crystalline Zn3TiN4 on amorphous Al2O3 with 7 O/nm² between them was studied in ML-r²SCAN (remark: a learned potential made the glass), where its work per unit area to separate the interface without relaxation equals 2.58 J m⁻².